# Neural-network predictions for possibly hypothetical materials (not simulated directly)

Calculations on crystalline MoAlN2 on amorphous Al2O3 with 2 O/nm² between them with ML-r2SCAN (remark: a learned potential made the glass) yield an unrelaxed work of separation of 3.2 J m-2.
With ML-r2SCAN+rVV10, we obtain for a film of Co2B(211) on Sr2ZnN2(110) (remark: this method failed a lab check) a W_sep of 2.0 J m-2.
With ML-r2SCAN+rVV10, we obtain for amorphous Ga37In10Se53 (remark: a learned potential made the glass) a mass density of 5.1 g/cm³.
Calculations on VAu2 in contact with GaAs(001) with ML-r2SCAN yield a specific interface energy γ_i of 0.8 J m-2.
With ML-r2SCAN with HSE06's shift, we obtain for amorphous Al76Ca17Si7 oxide (remark: a learned potential made the glass; this method failed a lab check) an estimated E_Tauc of 5.7 eV.
With ML-r2SCAN, we obtain for SrYSc4Ga2Hf2S2 (No. 63) an incompressibility of 73 GPa.
With ML-r2SCAN+rVV10, we obtain for the TiO2(101) (anatase type)/Y(0001) interface (remark: this method failed a lab check) a W_sep of 2.7 J m-2.
With ML-r2SCAN, we obtain for a neutral S vacancy in Y6MgTlSn2Au3S16 (P3) (S-rich) a defect formation energy of 1.5 eV.
Calculations on ordered CdSe0.5S0.5 (No. 141) with ML-r2SCAN yield a r2SCAN high-frequency relative permittivity of 8.
Calculations on a Hf3Sc(100) slab (No. 223) with ML-PBEsol yield an E_surf of 1.8 J m-2.
With ML-r2SCAN, we obtain for neutral V_Fe in Fe3Co2Si3 (No. 2) (Fe-rich) a defect formation energy of 0.9 eV.
With ML-HSE06+SOC, we obtain for Ge/In0.25Al0.5625Ga0.1875As on GaAs(001) (remark: this method failed a lab check) an E_v(first layer) - E_v(second layer) of 0.8 eV.
With ML-r2SCAN, we obtain for a film of YGa on a-Al2O3 (remark: a learned potential made the glass; this method failed a lab check) an effective work function of the metal on the dielectric of 3.4 eV.
With ML-r2SCAN, we obtain for Cs3CuTi2O6 (No. 1) (remark: without LO-TO splitting) a maximum zone-center phonon frequency (no LO-TO splitting) of 834 cm⁻¹.
Calculations on amorphous 54.8B2O3-41.3TeO2-4Al2O3 (mol%) with ML-r2SCAN (remark: a learned potential made the glass) yield an ε_s of 7.4.
Calculations on amorphous Mg40Hf33Zr18La9 oxide with ML-r2SCAN+rVV10 (remark: a learned potential made the glass) yield a mass density of 6.4 g/cm³.
Calculations on amorphous Si57Al26Sr17 oxynitride with 11% N with ML-HSE06 (remark: a learned potential made the glass) yield an estimated E_g including tail states of 4.8 eV.
Calculations on the (110) surface of CaGa2TeO6 (C2/c) (from the bulk band edges) with ML-HSE06 yield an ionization potential (IP) of 7.2 eV.
With ML-r2SCAN+rVV10, we obtain for bilayer HfIrS4 (remark: this method failed a lab check) a work of separation W_sep of 0.35 J m-2.
With ML-r2SCAN+U, we obtain for La2CoCrO6 (No. 14) a hole effective mass of 3 m₀.
With ML-HSE06, we obtain for CH4N5Cl (No. 9) an estimated VBM–CBM gap of 4.9 eV.
Calculations on amorphous Ba2Ga2O5 on monolayer WSe2 with ML-r2SCAN with hybrid band edges (remark: a learned potential made the glass; this method failed a lab check) yield a ΔE_c (insulator relative to the semiconductor) of 2.1 eV.
With ML-r2SCAN, we obtain for Ti4AlCO2 (No. 194) a bare plasma frequency ω_pl of 2.8 eV.
Calculations on the PtTe–single-layer arsenene interface with ML-r2SCAN+rVV10 with HSE06 band edges (remark: this method failed a lab check) yield a Schottky barrier Φ_n of 1.1 eV.
With ML-r2SCAN, we obtain for CrGaO3 (No. 11) a ΔE_f of -2.2 eV atom⁻¹.
Calculations on the (10-12) surface of Lu2WO6 (P321) with an ML model of the study of adsorption in HSE06 (starting from r2SCAN+rVV10's structures) yield a S adsorption energy (HSE06) of 0.2 eV.
With ML-r2SCAN, we obtain for AgSnO(VO4) (No. 15) a shear modulus of 32 GPa.
Calculations on Li2SnSiS4 (Pc) with ML-r2SCAN+rVV10 (remark: without LO-TO splitting) yield a maximum zone-center phonon frequency (no LO-TO splitting) of 540 cm⁻¹.
Calculations on CuZrF6·4H2O (No. 14) with ML-r2SCAN+rVV10 and HSE06 yield an ε_inf of 2.2.
Calculations on a film of Al(100) on Si2N2O(110), fit 4 with ML-r2SCAN+rVV10 with HSE06 band edges (remark: this method failed a lab check) yield a Schottky barrier Φ_n of 3.6 eV.
With ML-r2SCAN+rVV10 with HSE06 band edges, we obtain for V_Se in In2SiSe5 (No. 14) (remark: further charges may be stable) an acceptor ionization energy (-1/0) of 1.8 eV.
With ML-HSE06, we obtain for Sr_Ag in wurtzite-kesterite Ag2ZnSiS4 (remark: further charges may be stable) a (0/+1) charge transition level above the VBM of 2.9 eV.